# Neural-network predictions for possibly hypothetical materials (not calculations)

At the ML-HSE06 hybrid DFT level, Ba4Zn2Au6O15 [C2221] shows an estimated VBM–CBM gap of 2.96 eV.
According to ML-HSE06 hybrid DFT, IrTaNbO7 [Pna21] has an estimated VBM–CBM gap of 0.93 eV.